Within ML-r²SCAN, the VTi$_{2}$Ge$_{3}$ (2 3 0) surface (Pnma) is found to have a surface energy of 1.4 J/m².
Within ML-DD-r2SCANH with spin-orbit coupling, Ba3MgO4 (Pm-3m) is found to have a predicted band gap of 3.4 eV.